Ba0.5Sr0.5TiO3/NaSbO3 on KNbO3(001) was studied in an ML model of a dielectric-dependent hybrid + SOC (remark: this method failed a lab check), where its CBM of the second layer relative to the first layer equals -1.28 eV. Within ML-r²SCAN, SmCuPb (P63/mmc) is found to have a formation energy per atom of -0.47 eV per atom. A (010)-oriented surface of Ga4 O9 Sr3 (P2) was studied in ML-r²SCAN, where its surface energy γ equals 1.12 J m-2. Within ML-r2SCAN with HSE06 band edges, the GaAs(001)/Be<sub>5</sub>Au interface (remark: this method failed a lab check) is found to have an E<sub>c</sub> − E<sub>F</sub> at the interface of 0.66 eV.